Rough figures, taken from calculations and perturbed at random

compound, space group, system, functional, remark, result
bixbyite Y2O3, -, Al at an Y site paired with a N_O substitution, approximate HSE06, -, E(+4/+3) − E_VBM 1.13 eV
α-quartz SiO2, -, complex of the F interstitial and one Mg atom in place of a host Si atom at nearest-neighbour separation, approximate HSE06, Mg_Si–F_i(+2) can rearrange into a lower defect; the host may rearrange around Mg_Si–F_i(+2); Mg_Si–F_i(+1) can rearrange into a lower defect; the host may rearrange around Mg_Si–F_i(+1); Mg_Si–F_i can rearrange into a lower defect, transition level above valence band (+2/+1) 0.4 eV
HfZrO4, Pc, "Al on Zr's site, an ordered alloy", approximate HSE06, -, 0/-1 ionization level above the VBM 1.25 eV
4H-SiC, -, single Si atom replacing C as a nearest neighbour of Sc on the Si sublattice, approximate HSE06, -, transition level above valence band (+3/+1) 1.25 eV
monoclinic HfO2, P21/c, magnesium on the hafnium site, approximate HSE06, -, transition level above valence band (0/-2) 0.83 eV
wurtzite AlN, -, single Si atom replacing Al and a vacancy on the Al sublattice side by side, approximate HSE06, -, position of the -1/-2 level above the VBM 2.63 eV
cubic BN, -, Mg on B's site next to a vacancy of B, approximate HSE06, Mg_B–v_B can rearrange into a lower defect, -2/-3 charge-state transition energy above the VBM 2.85 eV
zinc-blende CdTe, -, Cl on Te's site next to Ga on Cd's site, approximate HSE06, -, thermodynamic +2/0 level above the valence band 0.82 eV